Machine-learning estimates, not calculations

crystal  space group  system  theory  result
beta-Ga2O3  C2/m  Be on Ga's site next to interstitial N  surrogate HSE06  E_bind ((Be_{Ga}–Nᵢ)¹⁺ from Be_{Ga}¹⁻ + Nᵢ²⁺, positive if bound) 1.91 eV
rutile GeO₂  -  Ge-site Li complexed with a Ge vacancy (Li_{Ge}–V_{Ge})  estimated HSE06  E_bind (p-type limit, EF = Ev, positive if bound) 2.13 eV
monoclinic InGaZnO₄  #10  In-site Mg complexed with Ga-site Y (Mg_{In}–Y_{Ga}), ordered alloy  ML-predicted HSE06  E_bind (EF = Ev + Eg/2, positive if bound) 0.08 eV
monoclinic HfO2  P21/c  C on Hf's site next to Li on Hf's site  ML-estimated HSE06  E_bind ((C_{Hf}–Li_{Hf})¹⁻ from C_{Hf}⁰ + Li_{Hf}¹⁻, positive if bound) 1.46 eV
4H-SiC  P63mc  Be on Si's site next to Se on Si's site  ML-HSE06  E_bind ((Be_{Si}–Se_{Si})⁰ from Be_{Si}²⁻ + Se_{Si}²⁺, positive if bound) 2.04 eV
Si  -  Au on a lattice site complexed with Zn on a lattice site (Au_{Si}–Zn_{Si})  ML-estimated HSE06  E_bind ((Au_{Si}–Zn_{Si})²⁻ from Au_{Si}⁰ + Zn_{Si}²⁻, positive if bound) 1.12 eV
GaN  -  N-site O complexed with the Mn interstitial (O_{N}–Mnᵢ)  ML-predicted HSE06  E_bind ((O_{N}–Mnᵢ)³⁺ from O_{N}¹⁺ + Mnᵢ²⁺, positive if bound) -1.32 eV
wurtzite ZnO  -  B on Zn's site next to Ge on Zn's site  ML-predicted HSE06  E_bind ((B_{Zn}–Ge_{Zn})³⁺ from B_{Zn}¹⁺ + Ge_{Zn}²⁺, positive if bound) -0.69 eV
sapphire (Al₂O₃)  -  Be interstitial complexed with the vanadium interstitial  ML-HSE06  E_bind ((Beᵢ–vanadiumᵢ)⁵⁺ from Beᵢ²⁺ + vanadiumᵢ³⁺, positive if bound) -1.65 eV
cubic Y₂O₃  -  O-site Cl complexed with Y-site Cu (Cl_{O}–Cu_{Y})  estimated HSE06  E_bind ((Cl_{O}–Cu_{Y})³⁺ from Cl_{O}¹⁺ + Cu_{Y}²⁺, positive if bound) 1.44 eV
bixbyite In₂O₃  -  In-site Ti complexed with the Co interstitial (Ti_{In}–Coᵢ)  ML-estimated HSE06  E_bind ((Ti_{In}–Coᵢ)⁴⁺ from Ti_{In}¹⁺ + Coᵢ³⁺, positive if bound) -0.73 eV
zinc-blende GaAs  F-43m  Al on Ga's site next to As on Ga's site  ML-estimated HSE06  E_bind ((Al_{Ga}–As_{Ga})⁰ from Al_{Ga}⁰ + As_{Ga}⁰, positive if bound) 0.08 eV
zinc blende Si₀.₅Ge₀.₅  -  Si-site Pd complexed with Ge-site Zn (Pd_{Si}–Zn_{Ge}), ordered alloy  ML-predicted HSE06  E_bind ((Pd_{Si}–Zn_{Ge})²⁻ from Pd_{Si}⁰ + Zn_{Ge}²⁻, positive if bound) 0.34 eV
cubic ZnS  -  Zn-site Ti complexed with a Zn vacancy (Ti_{Zn}–V_{Zn})  surrogate HSE06  E_bind (neutral pair from neutral constituents, positive if bound) 3.55 eV
Si2N2O  Cmc21  F on O's site next to W on Si's site  ML-estimated HSE06  E_bind (p-type limit, EF = Ev, positive if bound) -1.18 eV
InP  -  In-site As complexed with In-site Zn (As_{In}–Zn_{In})  ML-predicted HSE06  E_bind (neutral pair from neutral constituents, positive if bound) 1.24 eV
AlN  -  Al-site Mn complexed with a native N interstitial (Mn_{Al}–Nᵢ)  surrogate HSE06  E_bind ((Mn_{Al}–Nᵢ)²⁺ from Mn_{Al}¹⁺ + Nᵢ¹⁺, positive if bound) 0.35 eV
tetragonal rutile SnO₂  -  Sn-site Li complexed with O-site N (Li_{Sn}–N_{O})  ML-estimated HSE06  E_bind (n-type limit, EF = Ec, positive if bound) -0.36 eV
monoclinic ZrO₂  #14  O-site C complexed with the N interstitial (C_{O}–Nᵢ)  surrogate HSE06  E_bind ((C_{O}–Nᵢ)²⁺ from C_{O}³⁺ + Nᵢ¹⁻, positive if bound) 3.38 eV
α-quartz SiO2  P3221  Be on Si's site next to Te on O's site  estimated HSE06  E_bind (neutral pair from neutral constituents, positive if bound) 5.09 eV
MgO  Fm-3m  C on O's site next to Li on Mg's site  ML-estimated HSE06  E_bind ((C_{O}–Li_{Mg})⁰ from C_{O}¹⁺ + Li_{Mg}¹⁻, positive if bound) 1.02 eV
bixbyite Sc₂O₃  -  Sc-site Hf complexed with an O vacancy (Hf_{Sc}–V_{O})  surrogate HSE06  E_bind (neutral pair from neutral constituents, positive if bound) 0.44 eV
h-BN  #194  B-site Hf complexed with B-site Zr (Hf_{B}–Zr_{B})  ML-predicted HSE06  E_bind ((Hf_{B}–Zr_{B})²⁻ from Hf_{B}¹⁻ + Zr_{B}¹⁻, positive if bound) 0.94 eV
tetragonal SrTiO₃  #140  Sr-site Hf complexed with an O vacancy (Hf_{Sr}–V_{O})  surrogate HSE06  E_bind ((Hf_{Sr}–V_{O})²⁺ from Hf_{Sr}⁰ + V_{O}²⁺, positive if bound) 0.1 eV
molybdenite (MoS₂)  #194  Mo-site As complexed with Mo-site Ta (As_{Mo}–Ta_{Mo})  ML-predicted HSE06  E_bind ((As_{Mo}–Ta_{Mo})¹⁻ from As_{Mo}⁰ + Ta_{Mo}¹⁻, positive if bound) 0.04 eV
hexagonal La₂O₃  -  La-site Ga complexed with an O vacancy (Ga_{La}–V_{O})  ML-predicted HSE06  E_bind ((Ga_{La}–V_{O})²⁺ from Ga_{La}⁰ + V_{O}²⁺, positive if bound) 0.61 eV
tetragonal HfSiO₄  #141  Si-site Mo complexed with Si-site Na (Mo_{Si}–Na_{Si})  surrogate HSE06  E_bind ((Mo_{Si}–Na_{Si})³⁻ from Mo_{Si}⁰ + Na_{Si}³⁻, positive if bound) 0.19 eV
monoclinic ordered Hf₀.₅Zr₀.₅O₂  #7  Hf-site Al complexed with Hf-site Ge (Al_{Hf}–Ge_{Hf}), ordered alloy  estimated HSE06  E_bind (n-type limit, EF = Ec, positive if bound) 0.16 eV